# Approximate values from a learned model for materials that may not exist (not calculations)

Q: What does ML-r²SCAN give for BaCu2IrIn (P4/mmm)?
A: The formation energy is -0.18 eV per atom.

Task: estimate the ML-r²SCAN result for Sr2MgSi3Ge4 (P-4m2, no. 115).
Answer: formation energy -0.25 eV per atom

Q: What does ML-r²SCAN give for Cd2CuMoSe4O12 (P-1, no. 2)?
A: The formation energy is -1.12 eV per atom.

Task: estimate the ML-r²SCAN+rVV10 result for CsScWO3F4 (P1, no. 1).
Answer: formation energy -3.26 eV per atom

Task: estimate the ML-r²SCAN result for NiTi3Te6 (R-3).
Answer: formation energy -0.70 eV per atom

Q: What does ML-r²SCAN+rVV10 give for K4VP2S9 (Pna2_1, no. 33)?
A: The formation energy is -1.06 eV per atom.

Task: estimate the ML-r²SCAN+U+rVV10 result for MnSnI4 (P2/c, no. 13).
Answer: formation energy -0.66 eV per atom

Task: estimate the ML-GGA-PBEsol result for Ca5Al12Si4 (P6_3, no. 173).
Answer: formation energy -0.29 eV per atom

Q: What does ML-r²SCAN give for Ni5CuSb2 (I4/mmm, no. 139)?
A: The formation energy is -0.02 eV per atom.

Task: estimate the ML-r²SCAN result for TbScFe2Si4 (P2_1/m, no. 11).
Answer: formation energy -0.58 eV per atom

Task: estimate the ML-r²SCAN result for HfNbGeC (P-3m1).
Answer: formation energy -0.72 eV per atom

Task: estimate the ML-r²SCAN result for Mg3CoIn (Pmma, no. 51).
Answer: formation energy 0.02 eV per atom